Machine-learning estimates, not calculations

α-quartz SiO2, Al on Si's site next to interstitial O | ML-predicted HSE06 (remark: shallow levels aren't counted) | transition level below conduction band (+2/+1): 7.54 eV
polar orthorhombic HfO2, Be substituting for Hf with an interstitial Li atom as its nearest neighbour | surrogate HSE06 (remark: shallow levels aren't counted) | E_C − ε(-1/-3): 0.09 eV
monoclinic ZrO2, substitutional P on the Zr sublattice paired with interstitial Cr | ML-HSE06 (remark: shallow levels aren't counted) | distance of the -1/-2 level below the conduction band: 0.59 eV
theta-Al2O3, gallium in place of one aluminum atom paired with nitrogen on the oxygen site | surrogate HSE06 (remark: shallow levels aren't counted) | ε(+3/+1) measured down from the conduction band edge: 6.15 eV